| formula | symmetry | method | phonon-limited resistivity at 300 K [μΩ cm] |
|---|---|---|---|
| CaAu₂Si₂ | I4/mmm | ML-PBEsol + spin-orbit coupling | 14.4 |
| RhPdSe | Pnma | ML-r2SCAN | 64 |
| Zr₂Ga₂SnGe | R3m | ML-r2SCAN | 29.4 |
| CsAlWSi₂N₅ | P3m1 | ML-PBEsol | 28.1 |
| GaSi₁₈As₆ | P3̄1m | ML-PBEsol | 52 |
| Ti₅AlFe₃Co | Amm2 | ML-PBEsol | 39.1 |
| LaRe₄Ge₂ | Pnnm | ML-r2SCAN | 79 |
| Sc2ZrZn2 | R-3m | ML-r2SCAN | 79 |
| MgTi2CON | P4/nmm | ML-PBEsol | 24.0 |
| PtSn₃ | Cmce | ML-r2SCAN | 25.5 |
| GaNbO₂ | I4mm | ML-PBEsol | 31.2 |
| VNbGa | P6₃/mmc | ML-r2SCAN | 28.5 |
| manganese (Mn) | Im3̄m | ML-PBEsol | 23.5 |
| Ta₅W₅Cr₂ | P4/mmm | ML-r2SCAN | 7.8 |
| Nb₂HfN | P6₃/mmc | ML-r2SCAN | 34.1 |
| BaIr₂Al₉ | P6/mmm | ML-r2SCAN | 19.5 |
| YNiBeB | Pmmn | ML-r2SCAN | 32.9 |
| Li₂Hf₄Re₃C₆ | P1̄ | ML-r2SCAN | 52 |
| Y₃CSe₂ | Immm | ML-r2SCAN | 33.5 |
| Sc₂GeP₃ | C222₁ | ML-r2SCAN | 22.9 |
| TaRhZn | Cmmm | ML-r2SCAN | 21.8 |
| CrTeSe | C2/m | ML-r2SCAN | 74 |
| Ca3Ag2Au2 | Cmmm | ML-r2SCAN | 14.1 |
| ZrCo₂Si₂ | I4/mmm | ML-r2SCAN | 11.7 |